Estimated by a model fitted to DFT

A Si_In substitution next to interstitial sodium in zinc-blende InP in F-43m was studied in ML-estimated HSE06, where its binding energy (positive if they attract) (Fermi level at the conduction band's bottom) equals -0.4 eV. Within ML-estimated HSE06, the Mn_i-N_i complex in diamond cubic Si is found to have a binding energy, neutral complex from neutral partners of 2.47 eV. Mn on the In site next to substitutional Se on the O sublattice in bixbyite In2O3 in Ia-3 was studied in ML-predicted HSE06, where its charge-neutral pair binding energy equals 0.45 eV. The B_Si-Ga_O pair in alpha-quartz SiO2 was studied in ML-estimated HSE06, where its stabilization energy of the pair in B_Si(-1) + Ga_O(-1) → B_Si–Ga_O(-2) equals -0.78 eV. Ag substituting for Ga with Ca substituting for Ga as its nearest neighbour in zinc-blende GaAs was studied in ML-estimated HSE06, where its defect-pair binding energy for Ag_Ga(-1) + Ca_Ga(-1) → Ag_Ga–Ca_Ga(-2) equals -0.15 eV. A nearest-neighbor pair of a Be atom at an interstitial site and an Al_Mo substitution in 2H-MoS2 in P63/mmc was studied in ML-predicted HSE06, where its E_B (neutral) equals 3.71 eV. Within ML-HSE06, one O atom in place of a host Zr atom and one Ni atom in an interstitial position side by side in monoclinic ZrO2 is found to have a charge-conserving binding energy for O_Zr(-2) + Ni_i(0) → O_Zr–Ni_i(-2) of 2.33 eV. Within ML-HSE06, the N_O-Cu_i complex in HfO2 in Pca21 is found to have a binding energy (positive if they attract) (N_O(-1) + Cu_i(+1) → N_O–Cu_i(0)) of 0.73 eV. Within surrogate HSE06, the Pd_Si substitutional defect with a single Cl atom replacing C as its nearest neighbour in β-SiC is found to have a binding energy (Fermi level at the valence band's top) of 1.22 eV. Within ML-HSE06, C on O's site next to a vacancy of Si in zircon, ZrSiO4 is found to have a charge-neutral pair binding energy of 7.54 eV. Within ML-estimated HSE06, Zn occupying one Ga site and N at an interstitial site side by side in beta-Ga2O3 is found to have a stabilization energy of the pair in Zn_Ga(-1) + N_i(-1) → Zn_Ga–N_i(-2) of -0.31 eV. Within estimated HSE06, a nearest-neighbor pair of interstitial fluorine and magnesium in place of one carbon atom in diamond is found to have a binding energy when E_F lies at the conduction band's bottom of -1.09 eV. Within ML-estimated HSE06, the Ga_Al substitutional defect immediately neighbouring a single H interstitial in rhombohedral LaAlO3 is found to have a binding energy with the Fermi level at the conduction band's bottom of 0.16 eV. A complex of an As_Ge substitution and an extra, interstitial lithium atom in rutile GeO2 in P42/mnm was studied in estimated HSE06, where its binding energy of the neutral pair equals 1.12 eV. Ta occupying one Sn site and a single Ni interstitial side by side in tetragonal rutile SnO2 was studied in ML-estimated HSE06, where its binding energy (positive if they attract) (between neutral defects) equals 0.17 eV. Within ML-predicted HSE06 hybrid DFT, La on Al's site next to interstitial vanadium (V, which isn't a vacancy) in wurtzite AlN in P63mc is found to have a pair binding energy ((La_Al-vanadium_i) (q = 0) from La_Al (q = 0) + vanadium_i (q = 0), positive if bound) of 0.58 eV. Within surrogate HSE06, hafnium on the gallium site paired with interstitial oxygen in wurtzite GaN is found to have a charge-neutral pair binding energy of 1.28 eV. Ag on the Zn sublattice paired with a vacancy left by a missing O atom at nearest-neighbour distance in wurtzite ZnO was studied in ML-predicted HSE06, where its neutral complex dissociation energy equals 1.59 eV. Within ML-predicted HSE06, F substituting for O next to Li substituting for Al in α-Al2O3 is found to have a pair binding energy at total charge 0 of 1.18 eV. Within surrogate HSE06, Hf on Zn's site next to Mo on Zn's site in zinc-blende ZnS in F-43m is found to have a binding energy with the Fermi level at the valence band's top of -1.53 eV. Within ML-predicted HSE06, a Si_O substitution paired with a vacant indium site in crystalline InGaZnO4, with Ga and Zn ordered in rows is found to have a binding energy (positive if they attract) (Fermi level at the conduction band's bottom) of 1.23 eV. Substitutional Lu on the La sublattice next to the O vacancy in A-La2O3 was studied in ML-estimated HSE06, where its reaction energy gain for Lu_La(0) + v_O(-2) → Lu_La–v_O(-2) equals 0.08 eV. Within surrogate HSE06, Al on Ti's site next to Mo on Ti's site in tetragonal SrTiO3 is found to have an energy gain upon Al_Ti(+1) + Mo_Ti(+2) → Al_Ti–Mo_Ti(+3) of -0.03 eV. Within ML-HSE06, the In_Zn-Si_Te complex in zinc-blende ZnTe is found to have a binding energy (attraction positive) for In_Zn(+1) + Si_Te(-2) → In_Zn–Si_Te(-1) of 0.99 eV. The nearest-neighbour configuration of the Na-on-Ti substitution and F on the O sublattice in anatase TiO2 in I41/amd was studied in ML-estimated HSE06, where its binding energy (positive if they attract) (F_O(+1) + Na_Ti(-3) → F_O–Na_Ti(-2)) equals 0.64 eV. The nearest-neighbour configuration of the F interstitial and the Zn_Mg substitutional defect in rock-salt MgO was studied in ML-predicted HSE06, where its binding energy for Zn_Mg(0) + F_i(0) → Zn_Mg–F_i(0) equals 0.57 eV. Within ML-HSE06, the Ge_Si-Se_N pair in Si2N2O in Cmc21 is found to have a binding energy at E_F = mid-gap of 0.11 eV. Within surrogate HSE06, the 1NN complex of Na at a site normally held by B with Cl at an interstitial site in zinc-blende BAs is found to have a defect-pair binding energy for Na_B(0) + Cl_i(+1) → Na_B–Cl_i(+1) of 1.22 eV. A V_Cd vacancy beside a Sn_Cd substitution in zinc-blende CdTe in F-43m was studied in ML-predicted HSE06, where its binding energy (positive if they attract) (Sn_Cd(0) + v_Cd(-2) → Sn_Cd–v_Cd(-2)) equals 0.21 eV. Within surrogate HSE06, the Ga_Si-S_N complex in β-Si3N4 is found to have a binding energy of the +1 complex of 0.62 eV. Within ML-predicted HSE06, Y on Cu's site next to interstitial Co in cuprite Cu2O is found to have an energy released by the reaction Y_Cu(+1) + Co_i(0) → Y_Cu–Co_i(+1) of 0.87 eV. Within ML-estimated HSE06, Bi substituting for Si next to Fe substituting for Si in zinc-blende SiGe in F-43m (an ordered alloy) is found to have a binding energy, neutral complex from neutral partners of 0.13 eV.